These notes report only estimates from a machine-learned model of what the named methods would give, not calculations or measurements. Some random noise has been added.

[ML-predicted HSE06 hybrid DFT] The association energy (neutral pair from neutral constituents, energy cost of separating the pair) for F in an interstitial position complexed with N in an interstitial position (Fᵢ–Nᵢ) in zincblende GaSb is 2.1 eV.
Density functional theory with ML-predicted HSE06 hybrid DFT puts the overall cluster binding energy (all species neutral, positive when more stable than the fully separated parts) for a single B3SeV defect in α-Ge at about 2.7 eV.
Next is a Zr–Co defect pair (Zr_Si–Co_Ge) in zinc-blende SiGe (long-range-ordered alloy), where ML-predicted HSE06 hybrid DFT puts the pair binding energy (> 0 is attractive) for neutral defects at 1.69 eV.
As for an extra platinum atom between lattice sites at the boundary between silicon(001) and a film of ZrOs (remark: an idealized interface), the segregation energy (negative when the best interface site is more stable than a site inside the semiconductor) with ML-predicted r2SCAN meta-GGA comes out at about -2.62 eV.
Going by ML-predicted HSE06 hybrid DFT, the binding energy of the added interstitial for the defect in silicon-I made by adding the nickel interstitial to the S3V cluster (remark: all defects neutral) should be about 1.7 eV.
The table lists the ML-predicted r2SCAN meta-GGA relaxed adhesion energy (work per area to split the interface, minimized over which surface keeps the impurity) for Hf-terminated orthorhombic perovskite-type strontium hafnate (101) covered first with 0.19 ML of hydrogen and then with titanium nitride (001) (remark: not checked against measurements) as about 1.20 J m-2.
The ML-predicted HSE06 hybrid DFT data give the total cluster binding energy for the vacancy-centred In2Sn2V cluster in diamond cubic Si (Fd-3m) (remark: all defects neutral) as about 5.04 eV.
Evaluating the binding energy of the complex (energy released on pairing) for neutral pair from neutral constituents for Br on O's site next to Re on Sn's site in alpha-SnO (P4/nmm) with ML-predicted HSE06 hybrid DFT gives 0.9 eV.
System: the palladium(001)/cubic perovskite-type strontium molybdate(IV) (110) boundary decorated with hydrogen at a coverage of 1/4 ML (remark: not checked against measurements); functional: ML-predicted r2SCAN meta-GGA; relaxed work of separation: 1.2 J m-2.
For substitutional nitrogen at an interface site in the iridium oxide (rutile type)/SiGe(001) stack (remark: an idealized interface), the ML-predicted r2SCAN meta-GGA segregation energy (minimum dopant energy over interface sites minus its energy within the semiconductor) is -1.67 eV.
The predicted association energy (positive = bound) for neutral defects for the Pd–S complex (Pd<sub>i</sub>–S<sub>C</sub>) in 3C-SiC (F-43m), using ML-predicted HSE06 hybrid DFT, is 1.1 eV.
